Estimates for ideal, clean interfaces

Compound & Theory & Remark & W$_{sep}$ [J m-2] \\
\hline
I4/mmm WSi2(001) on F-43m BP(110) & ML-r2SCAN+rVV10 & this method failed a lab check: work of separation & 2.4 \\